The ML-estimated elastic constant C12 of ClGePr has a value of 10.8 GPa.
Take the ML-estimated elastic constant c12 of CsBa2PdF7 to be 32.6 GPa.
Worth remembering: CdAgF3 has an ML-estimated elastic stiffness constant C12 of 56 GPa.
We note that P-3m1 Ba0.98Mn0.02O2H2 has an ML-estimated elastic constant C12 of 35 GPa.